A fitted model's guesses.

We ran ML-r²SCAN on an amorphous SiO2/HfO2 stack with an oxide layer whose cations are 75% lithium and 25% gallium (remark: a learned potential made the glass; this method failed a lab check; the HfO2 is largely crystalline) and found that its threshold shift is -0.702 V.
We ran ML-r²SCAN on an amorphous SiO2/HfO2 stack with an oxide layer whose cations are 50% barium and 50% thulium (remark: a learned potential made the glass; this method failed a lab check; the HfO2 is largely crystalline) and found that its threshold shift is -0.888 V.
When amorphous SiO2/HfO2 with an oxide layer of 50% Ga and 50% Li is calculated with ML-r²SCAN (remark: a learned potential made the glass; this method failed a lab check; the HfO2 is largely crystalline), the threshold shift is -0.529 V.
We ran ML-r²SCAN on amorphous SiO2/HfO2 with an oxide layer of 75% Ag and 25% Bi (remark: a learned potential made the glass; this method failed a lab check; the HfO2 is largely crystalline) and found that its threshold shift is -0.912 V.
When an amorphous SiO2/HfO2 stack with an oxide layer whose cations are 75% cesium and 25% lanthanum is calculated with ML-r²SCAN (remark: a learned potential made the glass; this method failed a lab check; the HfO2 is largely crystalline), the threshold shift is -1.866 V.
When an amorphous SiO2/HfO2 stack with an oxide layer whose cations are 75% cerium and 25% sodium is calculated with ML-r²SCAN (remark: a learned potential made the glass; this method failed a lab check; the HfO2 is largely crystalline), the threshold shift is -0.714 V.
When an amorphous SiO2/HfO2 stack with an oxide layer whose cations are 50% gallium and 50% niobium is calculated with ML-r²SCAN (remark: a learned potential made the glass; this method failed a lab check; the HfO2 is largely crystalline), the threshold shift is 0.001 V.
We ran ML-r²SCAN on amorphous SiO2/HfO2 with an oxide layer of 50% Ga and 50% Hg (remark: a learned potential made the glass; this method failed a lab check; the HfO2 is largely crystalline) and found that its threshold shift is -0.460 V.
We ran ML-r²SCAN on an amorphous SiO2/HfO2 stack with an oxide layer whose cations are 75% indium and 25% strontium (remark: a learned potential made the glass; this method failed a lab check; the HfO2 is largely crystalline) and found that its threshold shift is -0.513 V.
When the a-SiO2/cerium oxide/a-HfO2 heterostructure is calculated with ML-r²SCAN (remark: a learned potential made the glass; this method failed a lab check; the HfO2 is largely crystalline), the threshold shift is -0.486 V.
When an amorphous SiO2/HfO2 stack with an oxide layer whose cations are 75% niobium and 25% silver is calculated with ML-r²SCAN (remark: a learned potential made the glass; this method failed a lab check; the HfO2 is largely crystalline), the threshold shift is -0.443 V.
When amorphous SiO2/HfO2 with an oxide layer of 50% Ag and 50% Mo is calculated with ML-r²SCAN (remark: a learned potential made the glass; this method failed a lab check; the HfO2 is largely crystalline), the threshold shift is -0.678 V.
We ran ML-r²SCAN on an amorphous SiO2/HfO2 stack with an oxide layer whose cations are 75% gadolinium and 25% technetium (remark: a learned potential made the glass; this method failed a lab check; the HfO2 is largely crystalline) and found that its threshold shift is -0.374 V.
We ran ML-r²SCAN on an amorphous SiO2/HfO2 stack with an oxide layer whose cations are 50% silver and 50% germanium (remark: a learned potential made the glass; this method failed a lab check; the HfO2 is largely crystalline) and found that its threshold shift is -0.710 V.
We ran ML-r²SCAN on an amorphous SiO2/HfO2 stack with an oxide layer whose cations are 75% tin and 25% tantalum (remark: a learned potential made the glass; this method failed a lab check; the HfO2 is largely crystalline) and found that its threshold shift is -0.092 V.
We ran ML-r²SCAN on amorphous SiO2/HfO2 with an oxide layer of 75% Y and 25% Yb (remark: a learned potential made the glass; this method failed a lab check; the HfO2 is largely crystalline) and found that its threshold shift is -0.365 V.
When an amorphous SiO2/HfO2 stack with an oxide layer whose cations are 75% germanium and 25% lead is calculated with ML-r²SCAN (remark: a learned potential made the glass; this method failed a lab check; the HfO2 is largely crystalline), the threshold shift is -0.412 V.
We ran ML-r²SCAN on amorphous SiO2/HfO2 with a dipole layer of Ge oxide (3.6×10¹⁴ cations/cm²) (remark: a learned potential made the glass; this method failed a lab check; the HfO2 is largely crystalline) and found that its threshold shift is -0.060 V.
We ran ML-r²SCAN on an amorphous SiO2/HfO2 stack with an oxide layer whose cations are 75% radium and 25% zirconium (remark: a learned potential made the glass; this method failed a lab check; the HfO2 is largely crystalline) and found that its threshold shift is -0.923 V.
When an amorphous SiO2/HfO2 stack with an oxide layer whose cations are 75% rubidium and 25% phosphorus is calculated with ML-r²SCAN (remark: a learned potential made the glass; this method failed a lab check; the HfO2 is largely crystalline), the threshold shift is -1.677 V.
We ran ML-r²SCAN on an amorphous SiO2/HfO2 stack with an oxide layer whose cations are 50% europium and 50% thallium (remark: a learned potential made the glass; this method failed a lab check; the HfO2 is largely crystalline) and found that its threshold shift is -0.833 V.
When an amorphous SiO2/HfO2 stack with an oxide layer whose cations are 75% thallium and 25% scandium is calculated with ML-r²SCAN (remark: a learned potential made the glass; this method failed a lab check; the HfO2 is largely crystalline), the threshold shift is -1.001 V.
We ran ML-r²SCAN on an amorphous SiO2/HfO2 stack with an oxide layer whose cations are 50% neodymium and 50% molybdenum (remark: a learned potential made the glass; this method failed a lab check; the HfO2 is largely crystalline) and found that its threshold shift is -0.377 V.
We ran ML-r²SCAN on an amorphous SiO2/HfO2 stack with an oxide layer whose cations are 75% radium and 25% lutetium (remark: a learned potential made the glass; this method failed a lab check; the HfO2 is largely crystalline) and found that its threshold shift is -0.906 V.
When an amorphous SiO2/HfO2 stack with an oxide layer whose cations are 75% tungsten and 25% dysprosium is calculated with ML-r²SCAN (remark: a learned potential made the glass; this method failed a lab check; the HfO2 is largely crystalline), the threshold shift is -0.201 V.
When an amorphous SiO2/HfO2 stack with an oxide layer whose cations are 50% titanium and 50% holmium is calculated with ML-r²SCAN (remark: a learned potential made the glass; this method failed a lab check; the HfO2 is largely crystalline), the threshold shift is -0.162 V.
We ran ML-r²SCAN on an amorphous SiO2/HfO2 stack with an oxide layer whose cations are 75% aluminum and 25% thulium (remark: a learned potential made the glass; this method failed a lab check; the HfO2 is largely crystalline) and found that its threshold shift is 0.025 V.
When amorphous SiO2/HfO2 with an oxide layer of 50% Gd and 50% Yb is calculated with ML-r²SCAN (remark: a learned potential made the glass; this method failed a lab check; the HfO2 is largely crystalline), the threshold shift is -0.374 V.
When an amorphous SiO2/HfO2 stack with an oxide layer whose cations are 50% polonium and 50% thorium is calculated with ML-r²SCAN (remark: a learned potential made the glass; this method failed a lab check; the HfO2 is largely crystalline), the threshold shift is -0.785 V.
We ran ML-r²SCAN on an amorphous SiO2/HfO2 stack with an oxide layer whose cations are 75% gadolinium and 25% samarium (remark: a learned potential made the glass; this method failed a lab check; the HfO2 is largely crystalline) and found that its threshold shift is -0.461 V.
We ran ML-r²SCAN on an amorphous SiO2/HfO2 stack with an oxide layer whose cations are 75% vanadium and 25% germanium (remark: a learned potential made the glass; this method failed a lab check; the HfO2 is largely crystalline) and found that its threshold shift is -0.189 V.
When an amorphous SiO2/HfO2 stack with an oxide layer whose cations are 50% scandium and 50% indium is calculated with ML-r²SCAN (remark: a learned potential made the glass; this method failed a lab check; the HfO2 is largely crystalline), the threshold shift is -0.118 V.